Estimated by a model fitted to DFT

BaMg2Sb2(0001) on top of KPrTe2(0001) was studied in estimated r2SCAN+rVV10, where its work per unit area to separate the interface into two free surfaces equals 0.4 J/m2.
zinc(0001) on top of MgPdF6(0001) was studied in estimated r2SCAN+rVV10 (remark: this method failed a lab check: work of separation), where its work per unit area to separate the interface into two free surfaces equals 2.9 J/m2.
Within estimated r2SCAN+rVV10, VRh3(110) on top of BaAu2P4(001) (remark: this method failed a lab check: work of separation) is found to have a work per unit area to separate the interface into two free surfaces of 3.6 J/m2.
TiW(110) [bcc (110)] on top of RbNdSe2(10-14) was studied in estimated r2SCAN+rVV10 (remark: this method failed a lab check: work of separation), where its work per unit area to separate the interface into two free surfaces equals 1.4 J/m2.
Os(0001) on ZnTiO3(0001) (ilmenite structure) was studied in estimated r2SCAN+rVV10 (remark: this method failed a lab check: a work of adhesion's change between two substrates), where its reversible work per unit area to separate the interface into two free surfaces equals 1.3 J/m2.
Within estimated r2SCAN+rVV10, platinum(100) on top of magnesium silicon arsenide (101) (remark: this method failed a lab check: work of separation) is found to have a work per unit area to separate the interface into two free surfaces of 3.1 J/m2.
silver indium oxide (11-20) on top of cubic lead titanate (110) was studied in estimated r2SCAN+rVV10, where its work per unit area to separate the interface into two free surfaces equals 1.3 J/m2.
Within estimated r2SCAN+rVV10, P63/mmc V2GaC(10-10) on Pnnm CuSe2(010) is found to have a work per unit area to separate the interface into two free surfaces of 1.4 J/m2.
Within estimated r2SCAN+rVV10, chromium tetraboride (100) on top of calcium fluoride (111) (remark: this method failed a lab check: work of separation) is found to have a work per unit area to separate the interface into two free surfaces of 1.1 J/m2.
Within estimated r2SCAN+rVV10, Pnnm PtGe2(010) on Fddd TiSi2(111) is found to have a work per unit area to separate the interface into two free surfaces of 2.1 J/m2.
Al3Sc(111) bonded to barium fluoride (111) was studied in estimated r2SCAN+rVV10 (remark: this method failed a lab check: a work of adhesion's change between two substrates), where its reversible work per unit area to separate the interface into two free surfaces equals 0.6 J/m2.
magnesium sulfide (100) on top of yttrium tantalate (001) was studied in estimated r2SCAN+rVV10, where its work per unit area to separate the interface into two free surfaces equals 1.5 J/m2.